Machine-learning estimates, not calculations

ML-HSE06 gives the first-neighbour pair formed by Ti occupying one Hf site and Ta on the Zr sublattice in HfZrO4 (Pc) (an ordered alloy) a charge-neutral pair binding energy of 1.31 eV.
ML-estimated HSE06 predicts that the 1NN complex of Se substituting for S with one Ga atom in place of a host Mo atom in 2H-MoS2 (P63/mmc) has a binding energy (positive if they attract) (Fermi level at the valence band's top) of 0.11 eV.
ML-predicted HSE06 predicts that a nearest-neighbor pair of Y on the Zn site and a Mg atom occupying a Zn site in zinc-blende ZnS (F-43m) has a binding energy evaluated at mid-gap of 0.07 eV.
surrogate HSE06 predicts that the Be_Ga-N_As complex in In0.5Ga0.5As, with In and Ga in alternate (001) planes (the real alloy is mostly random) has a binding energy (Fermi level at the valence band's top) of 0.03 eV.
surrogate HSE06 predicts that a complex of O substituting for As and the Mn_Ga substitutional defect at nearest-neighbour separation in zinc-blende GaAs (F-43m) has an equilibrium binding energy at the valence band's top of 0.54 eV.
ML-predicted HSE06 gives a complex of the Na_i defect and Sc substituting for Hf at nearest-neighbour separation in monoclinic HfO2 (P21/c) a stabilization energy of the pair in Sc_Hf(-1) + Na_i(0) → Sc_Hf–Na_i(-1) of 0.35 eV.
estimated HSE06 predicts that sulfur substituting for arsenic paired with selenium in place of one arsenic atom in zinc-blende BAs has a binding energy of the complex formed via S_As(-1) + Se_As(+1) → S_As–Se_As(0) of 0.79 eV.
ML-HSE06 predicts that the 1NN complex of an interstitial Cu atom with Ti occupying one Ga site in β-Ga2O3 has a complex binding energy, Ti_Ga(+1) + Cu_i(+1) → Ti_Ga–Cu_i(+2) of -0.27 eV.
ML-HSE06 gives the Zn_Al substitutional defect and As substituting for O on neighbouring sites in corundum (Al2O3) a binding energy (Fermi level at the valence band's top) of 2.35 eV.
ML-HSE06 predicts that a single Si interstitial adjacent to Pt at a site normally held by Si in Si-I has a reaction energy gain for Pt_Si(0) + Si_i(+2) → Pt_Si–Si_i(+2) of 1.85 eV.
ML-estimated HSE06 predicts that Se on Si's site next to Sr on C's site in 4H-SiC has a binding energy (positive if they attract) (Se_Si(+1) + Sr_C(-1) → Se_Si–Sr_C(0)) of 3.31 eV.
ML-predicted HSE06 gives the 1NN complex of Ba substituting for Ga with one Na atom in an interstitial position in α-GaN a complex binding energy, Ba_Ga(0) + Na_i(+1) → Ba_Ga–Na_i(+1) of 0.4 eV.
ML-estimated HSE06 predicts that the Cu_Zr-W_Zr pair in monoclinic ZrO2 has a charge-neutral pair binding energy of 4.76 eV.
surrogate HSE06 gives a nearest-neighbor pair of Zr substituting for Mg and Br substituting for O in rock-salt MgO a binding energy in the neutral charge state of 0.84 eV.
ML-predicted HSE06 predicts that the N_O-S_O pair in cubic In2O3 has a binding energy (positive if they attract) (N_O(-1) + S_O(0) → N_O–S_O(-1)) of 0.15 eV.
ML-predicted HSE06 gives a nearest-neighbor pair of Y in place of one Ge atom and As substituting for O in rutile GeO2 a binding energy (positive if they attract) (As_O(0) + Y_Ge(-1) → As_O–Y_Ge(-1)) of -0.01 eV.
ML-HSE06 gives Cl in place of one O atom paired with Ti substituting for Zn in wurtzite ZnO a binding energy with pair and constituents neutral of -0.77 eV.
estimated HSE06 predicts that Te substituting for C and interstitial H on neighbouring sites in diamond has a complex binding energy with E_F at the conduction band's bottom of 0.83 eV.
ML-estimated HSE06 predicts that the first-neighbour pair formed by one Sr atom in place of a host Al atom and Lu occupying one Al site in rhombohedral LaAlO3 has an energy lowering upon pairing, Lu_Al(+1) + Sr_Al(+2) → Lu_Al–Sr_Al(+3) of -0.06 eV.
ML-HSE06 gives N on Se's site next to Na on Zn's site in sphalerite ZnSe a binding energy (positive if they attract) (between neutral defects) of 0.2 eV.
ML-predicted HSE06 predicts that a Si_Y substitution next to a potassium atom at an interstitial site in cubic Y2O3 (Ia-3) has a reaction energy gain for Si_Y(-1) + K_i(+1) → Si_Y–K_i(0) of 0.95 eV.
ML-HSE06 gives interstitial Mn and Ba substituting for Si side by side in beta-Si3N4 a binding energy when E_F lies at the conduction band's bottom of -0.23 eV.
ML-HSE06 predicts that the Ge_Si-Na_Si pair in quartz (SiO2) (P3221) has a binding energy with the Fermi level at the valence band's top of 0.44 eV.
ML-estimated HSE06 gives the C_i defect and interstitial F side by side in zinc-blende GaSb a pair binding energy at total charge +1 of 1.05 eV.